Values estimated by a neural network for materials that may not exist

Formula; Theory; Remark; Unrelaxed work of separation [J/m²]
largely disordered PtPb deposited on a-Al2O3, interfacial oxygen 4.5 nm⁻²; ML-r²SCAN; a learned potential made the glass; 1.84